Estimated by a model fitted to DFT

According to ML-estimated r2SCAN+rVV10, an Y (0001) coating on CaTiO₃ (100) (orthorhombic perovskite type) (remark: this method failed a lab check: a work of adhesion's change between two substrates) has a reversible work per unit area to separate the interface into two free surfaces of 2.25 J/m2.
At the ML-estimated r2SCAN+rVV10 level, the 4H-CdBr₂ (0001)/orthorhombic MgTi₂O₅ (001) interface shows a work per unit area to separate the interface into two free surfaces of 0.29 J/m2.
At the ML-estimated r2SCAN+rVV10 level, Pa-3 PdSb2(100) on P42/mnm SnO2(110) (remark: this method failed a lab check: work of separation) shows a work per unit area to separate the interface into two free surfaces of 1.14 J/m2.
At the ML-estimated r2SCAN+rVV10 level, the delafossite PtCoO₂ (011̄2)/α-Pt₂Si (112) interface shows a work per unit area to separate the interface into two free surfaces of 2.03 J/m2.